Surrogate-model predictions

When a P6222 niobium digermanide (0001)/P-3m1 SrMg2As2(0001) junction is calculated with surrogate r2SCAN+rVV10 (remark: this method failed a lab check: work of separation), the interfacial work of separation is 1.22 J m-2. We ran surrogate r2SCAN+rVV10 on Pbam Ru5Si3(010) on P-3m1 Pr2O2S(0001) (remark: this method failed a lab check: work of separation) and found that its interfacial work of separation is 1.44 J m-2.